Within an ML model of the study of a defect (r2SCAN, against HSE06's band edges), H at an interstitial site (Hᵢ) in TiGeTe₄ in Cmc2₁ (remark: further charges may be stable) is found to have a defect's formation energy in mid-gap, under the growth that favours it of 1.52 eV.
Within ML-r2SCAN+U, CrV₃O₉ in P2₁/c (remark: without LO-TO splitting) is found to have a highest zone-center phonon of 1037 cm⁻¹.